Estimates, from a fitted model

Columns: ML-estimated hardness [GPa]; ML-estimated atomic volume [Å³/atom]; ML-estimated Young's modulus [GPa]; ML-estimated Debye temperature θ_D [K]
CrFeGeRh | 6.0, 12.81, 158, 316
Cd3Cu2As10 | 3.6, 22.4, 70, 241
Pd2Nb3C | 8, 14.57, 226, 341
GaLiSn | 3.5, 21.1, 71, 299
Nb2PRbRhS12 | 2.4, 24.3, 34.2, 226
TiFe0.64V1.36 | 6.4, 14.27, 142, 402
HfPb2 | 1.4, 24.5, 78, 163
B2MoO6 | 5.8, 11.89, 63, 399